Machine-learning estimates, not calculations

Q: What does ML-HSE06 give for Sb on Si's site next to interstitial Li in 4H-SiC (P63mc) (remark: shallow levels aren't counted)?
A: The (+2/0) transition level above the valence band is 2.42 eV.

Q: What does ML-HSE06 give for a Sn dopant on a Si site paired with a Cl dopant on a N site in disilicon dinitride oxide (Si2N2O) (Cmc2_1) (remark: shallow levels aren't counted)?
A: The (0/-2) transition level above the valence band is 5.22 eV.

Task: estimate the surrogate HSE06 result for a Zr monovacancy paired with a Sc dopant on a Zr site in hafnium zirconate (HfZrO4) (Pc) (an ordered alloy) (remark: shallow levels aren't counted).
Answer: (-1/-2) double acceptor level above the valence band 1.79 eV

Q: What does ML-HSE06 give for Cu in an interstitial position paired with Cu in an interstitial position in theta-aluminum(III) oxide (remark: shallow levels aren't counted)?
A: The (+4/+3) transition level above the valence band is 1.57 eV.

Q: What does ML-estimated HSE06 give for Sn on Si's site next to Zr on Si's site in beta-Si3N4 (P63/m) (remark: shallow levels aren't counted)?
A: The (+1/0) donor level above the valence band is 0 eV.

Task: estimate the ML-predicted HSE06 result for a Nb dopant on a Mg site paired with a Ga dopant on a Mg site in magnesium monoxide (MgO) (Fm-3m) (remark: shallow levels aren't counted).
Answer: (+4/+3) transition level above the valence band 2.17 eV

Q: What does ML-HSE06 give for a S dopant on an O site paired with a Mn dopant on a Hf site in zircon-type hafnium(IV) silicate (remark: shallow levels aren't counted)?
A: The (0/-1) acceptor level above the valence band is 2.63 eV.

Q: What does ML-estimated HSE06 give for Be in an interstitial position paired with N on a lattice site in c-elemental silicon (remark: shallow levels aren't counted)?
A: The (+1/-1) transition level above the valence band is 1.02 eV.